# Approximate values from a learned model for possibly hypothetical materials

When a (1 0 1̄)-oriented surface of As₁₆Te₁₇ in P1 is calculated with ML-r²SCAN+rVV10, the surface energy is 0.23 J/m2. We ran ML-DFT (r2SCAN) on LiMoO₂(PO₄) in I4̄2m and found that its hole mass is 4.5 m_e. We ran ML-RPBE on a (2 1 1)-oriented surface of KBiTe₂ in Fd3̄m and found that its adsorption energy of H by RPBE is 0.77 eV. When Ba and Sn on each other's sites in Ba₂SrSnSe₄ in P2/m (charge: 0) is calculated with ML-r²SCAN+rVV10, the energy to exchange two nearby atoms is -0.28 eV.